Surrogate-model predictions

Q: What does estimated r²SCAN+rVV10 give for a GdAlO3(100)/HfSe3(10-1) stack?
A: The work of separation is 0.9 J/m².

Q: What does estimated r²SCAN+rVV10 give for a Tc(10-11)/Nb5Se4(100) stack?
A: The work of separation is 2 J/m².

Q: What does estimated r²SCAN+rVV10 give for Cmcm KCuO2(010) on P-3m1 SrZn2As2(10-11)?
A: The work of separation is 0.3 J/m².

Q: What does estimated r²SCAN+rVV10 give for a trigonal SiO2(10-10)/GdScO3(110) stack?
A: The work of separation is 3.2 J/m².

Task: estimate the estimated r²SCAN+rVV10 result for an IrO2(101)/Pb(100) stack.
Answer: work of separation 1.8 J/m²

Q: What does estimated r²SCAN+rVV10 give for a HfN(100)/BaTiF6(10-10) stack (remark: this method failed a lab check: work of separation)?
A: The work of separation is 1.4 J/m².

Q: What does estimated r²SCAN+rVV10 give for a Ni3S2(10-11)/K2PtS2(001) stack (remark: this method failed a lab check: work of separation)?
A: The work of separation is 0.4 J/m².

Task: estimate the estimated r²SCAN+rVV10 result for Hf(0001) on top of NbB(111) (remark: this method has passed no lab check, and failed one on pairs that react).
Answer: work of separation 4.7 J/m²

Q: What does estimated r²SCAN+rVV10 give for a ZrSi2(010)/NbP(001) stack?
A: The work of separation is 4.5 J/m².

Task: estimate the estimated r²SCAN+rVV10 result for a TaC(100)/DyH2(111) stack.
Answer: work of separation 2 J/m²

Q: What does estimated r²SCAN+rVV10 give for a Nb3Te(100)/Cu(110) stack?
A: The work of separation is 3.6 J/m².

Q: What does estimated r²SCAN+rVV10 give for Zr(0001) on Ga2O3(100) (β-gallia structure) (remark: this method failed a lab check: a work of adhesion's change between two substrates)?
A: The work of separation is 2.2 J/m².

Task: estimate the estimated r²SCAN+rVV10 result for a Bi2Se3(0001)/BaF2(111) stack.
Answer: work of separation 0.3 J/m²

Q: What does estimated r²SCAN+rVV10 give for a LaNi2(111)/YIr2(111) stack?
A: The work of separation is 4.3 J/m².

Q: What does estimated r²SCAN+rVV10 give for Pm-3m NiAl(110) on Pm-3m TbHg(100)?
A: The work of separation is 2.6 J/m².

Q: What does estimated r²SCAN+rVV10 give for CuAu(101) on top of MoB2(10−14) (remark: this method has passed no lab check, and failed one on pairs that react)?
A: The work of separation is 2.8 J/m².